Machine-learning estimates, not calculations

Within surrogate r2SCAN+rVV10, a hexagonal TaS2(0001)/hexagonal Li3P(10-10) junction (remark: this method failed a lab check: work of separation) is found to have an ideal work of separation of 0.76 J m-2.
a monoclinic XeF4(10-2)/cubic ZnSe(100) junction was studied in surrogate r2SCAN+rVV10, where its ideal work of separation equals 0.84 J m-2.
Within surrogate r2SCAN+rVV10, orthorhombic perovskite-structured NaTaO3(010) covered by Al(111) (remark: this method failed a lab check: a work of adhesion's change between two substrates) is found to have an ideal work of separation of 0.73 J m-2.
Within surrogate r2SCAN+rVV10, a trigonal MgBr2(0001)/rhombohedral CrGeTe3(0001) junction is found to have an ideal work of separation of 0.23 J m-2.
K(110) on Ti-ended Ti2AlC(0001) (211 MAX structure) was studied in surrogate r2SCAN+rVV10 (remark: this method has passed no lab check, and failed one on pairs that react), where its ideal work of separation equals 0.92 J m-2.
Within surrogate r2SCAN+rVV10, a hexagonal Mg(0001)/orthorhombic SiS2(100) junction (remark: this method failed a lab check: work of separation) is found to have an ideal work of separation of 0.17 J m-2.
Within surrogate r2SCAN+rVV10, a cubic CoSi2(111)/cubic NdB6(111) junction is found to have an ideal work of separation of 1.97 J m-2.
Within surrogate r2SCAN+rVV10, a hexagonal TiSe(10-10)/cubic Li2S(111) junction (remark: this method failed a lab check: work of separation) is found to have an ideal work of separation of 0.28 J m-2.